Machine-learning estimates for real and hypothetical materials (not calculations).

When the (110) surface of monoclinic Al2Ge2O7 (space group #12) is calculated with ML-r²SCAN, the ionization energy is 8.16 eV.
When In at the Cu position in monoclinic CuGaTeS (space group #9) is calculated with ML-HSE06 (remark: further charges may be stable), the transition level above valence band (+1/0) is 1.18 eV.
When monoclinic CsRbBi2 (space group #14) is calculated with ML-r2SCANh, the electronic permittivity is 7.69.
When amorphous Ga–Te–Se–S (10 at.% Ga, 29 at.% Te, 54 at.% Se and 7 at.% S) is calculated with ML-r²SCAN (remark: a learned potential made the glass), the static dielectric constant is 19.5.